Approximate values from a learned model for possibly hypothetical materials.

[ML-r²SCAN] W₈Pt₅Mo₃Ga₄ in #12: plasma frequency = 2.98 eV